Ir2Mn3 in P6_3/mmc / ML-r²SCAN / absorptive part ε2 of the interband dielectric function averaged from 800 to 2500 nm: 46
Ca3Tl5 in P-3 / ML-r²SCAN / absorptive part ε2 of the interband dielectric function averaged from 800 to 2500 nm: 58
ScRu3Co in Pm-3m / ML-r²SCAN / absorptive part ε2 of the interband dielectric function averaged from 800 to 2500 nm: 73
La6Ir2PtCu3 in C2/m / ML-r²SCAN / absorptive part ε2 of the interband dielectric function averaged from 800 to 2500 nm: 34
Ba2PO4 in I4/mmm / ML-r²SCAN / absorptive part ε2 of the interband dielectric function averaged from 800 to 2500 nm: 1
Au2CuGa in P4/mmm / ML-r²SCAN / absorptive part ε2 of the interband dielectric function averaged from 800 to 2500 nm: 20
Ag5Ga in C2/m / ML-r²SCAN / absorptive part ε2 of the interband dielectric function averaged from 800 to 2500 nm: 31
Sr2Sc4In5 in P-3m1 / ML-r²SCAN / absorptive part ε2 of the interband dielectric function averaged from 800 to 2500 nm: 32
Ba5Cd5Cu3As2 in P-6m2 / ML-r²SCAN / absorptive part ε2 of the interband dielectric function averaged from 800 to 2500 nm: 21
Sc3Ni4P4 in Immm / ML-r²SCAN / absorptive part ε2 of the interband dielectric function averaged from 800 to 2500 nm: 23
BaZr2Sb2O in P4/mmm / ML-r²SCAN / absorptive part ε2 of the interband dielectric function averaged from 800 to 2500 nm: 11
Ba2MgNi3Si4 in P-4m2 / ML-r²SCAN / absorptive part ε2 of the interband dielectric function averaged from 800 to 2500 nm: 28
V9Cr3In2Sn6W12 in P-42m / ML-r²SCAN / absorptive part ε2 of the interband dielectric function averaged from 800 to 2500 nm: 39
YCu7Ag5 in P-6 / ML-r²SCAN / absorptive part ε2 of the interband dielectric function averaged from 800 to 2500 nm: 56
La6TiBi2 in Fm-3m / ML-r²SCAN / absorptive part ε2 of the interband dielectric function averaged from 800 to 2500 nm: 42
Sr2HfSiC6 in C2/m / ML-r2SCAN+rVV10 / absorptive part ε2 of the interband dielectric function averaged from 800 to 2500 nm: 16
ReFeNi2 in Pmma / ML-r²SCAN / absorptive part ε2 of the interband dielectric function averaged from 800 to 2500 nm: 51
RhPtSb4 in C2/m / ML-r2SCAN+rVV10 / absorptive part ε2 of the interband dielectric function averaged from 800 to 2500 nm: 20
LaScCu4 in P6/mmm / ML-r²SCAN / absorptive part ε2 of the interband dielectric function averaged from 800 to 2500 nm: 44
Ag2In4Zn3 in C2/m / ML-r²SCAN / absorptive part ε2 of the interband dielectric function averaged from 800 to 2500 nm: 72
Zn2In7Ag in C2/m / ML-r²SCAN / absorptive part ε2 of the interband dielectric function averaged from 800 to 2500 nm: 80
Zr6Al4Zn3Rh3 in R-3m / ML-r²SCAN / absorptive part ε2 of the interband dielectric function averaged from 800 to 2500 nm: 42
Ti2Ga2La in P4/m / ML-r²SCAN / absorptive part ε2 of the interband dielectric function averaged from 800 to 2500 nm: 33
BaPt2SnBi in P21/m / ML-r2SCAN+rVV10 / absorptive part ε2 of the interband dielectric function averaged from 800 to 2500 nm: 33